Estimated by a model fitted to DFT

When migration of interstitial Mo in GaP (space group F-43m) (zinc-blende, charge +2) is calculated with ML-predicted r2SCAN, the energy barrier for diffusion (excluding formation) is 1.29 eV.

We ran ML-HSE06 on C replacing an O atom next to a Cu_Ga substitution in β-Ga2O3 and found that its binding energy associated with C_O(0) + Cu_Ga(-1) → C_O–Cu_Ga(-1) is 0.96 eV.

When mobile interstitial K with charge +1 in SnO (space group P4/nmm) (tetragonal) is calculated with ML-r2SCAN, the migration barrier is 0.53 eV.

We ran ML-HSE06 on the N_O-Si_O complex in wurtzite ZnO (remark: shallow levels aren't counted) and found that its CBM-referenced depth of ε(+3/+1) is 1.42 eV.

When vanadium at an interstitial site next to substitutional Zr on the Hf site in m-HfO2 is calculated with ML-predicted HSE06, the binding energy (positive if they attract) (Zr_Hf(0) + vanadium_i(+3) → Zr_Hf–vanadium_i(+3)) is 0.08 eV.

When the La_Al-Co_i pair in wurtzite AlN is calculated with ML-estimated HSE06 (remark: shallow levels aren't counted), the +3/+2 charge-state transition energy above the VBM is 0.25 eV.

When the 1NN complex of Li at a site normally held by Zn with the O_i defect in ZnTe (space group F-43m) is calculated with ML-HSE06 (remark: shallow levels aren't counted), the thermodynamic charge transition level (0/-1) from the valence band is 0.42 eV.

We ran ML-predicted HSE06 on Mn on Al's site next to Si on Al's site in θ-Al2O3 (remark: shallow levels aren't counted) and found that its position of the 0/-2 level above the VBM is 6.53 eV.

We ran ML-estimated HSE06 on one S atom in place of a host C atom and an interstitial Co atom side by side in C (space group Fd-3m) and found that its binding energy (positive if they attract) (S_C(0) + Co_i(+1) → S_C–Co_i(+1)) is 1.37 eV.

We ran estimated HSE06 on La occupying one Ga site and a single N atom replacing O side by side in crystalline InGaZnO4, with Ga and Zn ordered in rows and found that its binding energy (positive if they attract) (La_Ga(0) + N_O(0) → La_Ga–N_O(0)) is -0.19 eV.

When the nearest-neighbour configuration of C at an interstitial site and Sc at a site normally held by Si in beta-Si3N4 is calculated with surrogate HSE06 (remark: shallow levels aren't counted), the thermodynamic +1/0 level above the valence band is 1.64 eV.

When a nearest-neighbor pair of Zn substituting for Si and a B atom occupying a Si site in 4H-SiC (space group P63mc) is calculated with ML-HSE06, the neutral binding energy is 0.57 eV.

When the nearest-neighbour configuration of the Pd-on-Ge substitution and interstitial Ni in diamond-cubic Ge (space group Fd-3m) is calculated with surrogate HSE06 (remark: shallow levels aren't counted), the charge transition level (0/-1) below the conduction band minimum is 0.37 eV.

We ran ML-estimated HSE06 on the F_N-Co_i complex in wurtzite GaN and found that its binding energy associated with F_N(+2) + Co_i(+1) → F_N–Co_i(+3) is -1.02 eV.

We ran ML-estimated HSE06 on a complex of the Sc_W substitutional defect and the Zr-on-W substitution at nearest-neighbour separation in bulk 2H-WSe2 and found that its energy lowering upon pairing, Sc_W(0) + Zr_W(-1) → Sc_W–Zr_W(-1) is 0.74 eV.

When Se at a site normally held by O next to one Li atom in an interstitial position in bixbyite In2O3 is calculated with ML-estimated HSE06 (remark: shallow levels aren't counted), the ε(+5/+3) − E_V is 0.42 eV.

When one Na atom in place of a host Zr atom next to one Si atom in place of a host Zr atom in monoclinic ZrO2 is calculated with ML-predicted HSE06 (remark: shallow levels aren't counted), the transition level above valence band (0/-1) is 0.78 eV.

We ran ML-HSE06 on arsenic on the silicon site next to fluorine substituting for silicon in diamond cubic Si (space group Fd-3m) (remark: shallow levels aren't counted) and found that its transition level above valence band (+2/+1) is 0.29 eV.

When Ba on In's site next to O on P's site in zinc-blende InP (space group F-43m) is calculated with surrogate HSE06, the charge-conserving binding energy for Ba_In(-1) + O_P(+1) → Ba_In–O_P(0) is 1.47 eV.

When a nearest-neighbor pair of interstitial Ni and a Na atom at an interstitial site in bromellite (BeO) is calculated with ML-predicted HSE06, the energy gain upon Na_i(+1) + Ni_i(-1) → Na_i–Ni_i(0) is 1.33 eV.

We ran ML-predicted HSE06 on the Sn_Hf substitutional defect adjacent to Re at a site normally held by Hf in HfSiO4 (space group I41/amd) (remark: shallow levels aren't counted) and found that its position of the -2/-3 level above the VBM is 5.81 eV.

We ran ML-estimated r2SCAN on vacancy-mediated Cr_Ir (V_Ir partner) in Ir (space group Fm-3m) (fcc) and found that its hopping barrier for long-range diffusion is 2.37 eV.

When Al on Cu's site next to a vacancy of O in cuprite Cu2O is calculated with ML-HSE06, the binding energy (positive if they attract) (Al_Cu(0) + v_O(0) → Al_Cu–v_O(0)) is -0.02 eV.

We ran surrogate r2SCAN on Zr on Ta moving with a neighbouring V_Ta in TaC (space group Fm-3m) (rock-salt) and found that its migration barrier is 4.93 eV.

When interstitial P with charge +1 in GaSb (zinc-blende) is calculated with estimated r2SCAN, the long-range migration barrier is 0.63 eV.

We ran ML-estimated HSE06 on I substituting for N beside C on the N site in hexagonal BN and found that its binding energy with the Fermi level at the valence band's top is 0.34 eV.

When a single Ga atom replacing O and the Sc-on-Hf substitution on neighbouring sites in Hf0.5Zr0.5O2 in hafnia's polar orthorhombic form, with Hf and Zr in alternate (001) planes is calculated with estimated HSE06, the complex binding energy for total charge -4 is -0.36 eV.

We ran ML-predicted HSE06 on the first-neighbour pair formed by substitutional Li on the Sc site and the Na_i defect in cubic Sc2O3 (space group Ia-3) and found that its pair binding energy at total charge -1 is 1.29 eV.

We ran estimated HSE06 on the Cl_S-Te_S complex in 2H-MoS2 (space group P63/mmc) and found that its charge-conserving binding energy for Cl_S(+1) + Te_S(0) → Cl_S–Te_S(+1) is 0.02 eV.

When one Mg atom in place of a host Ti atom as a nearest neighbour of the Be_i defect in rutile TiO2 is calculated with ML-predicted HSE06 (remark: shallow levels aren't counted), the transition level below conduction band (0/-1) is 0.24 eV.

We ran ML-HSE06 on diffusing Re interstitials [+1] in GaAs (space group F-43m) (zinc-blende) and found that its kinetic barrier to long-range diffusion is 1.34 eV.

When calcium on the cerium site next to a Lu_Ce substitution in fluorite CeO2 is calculated with ML-HSE06, the binding energy of the neutral pair is 0.78 eV.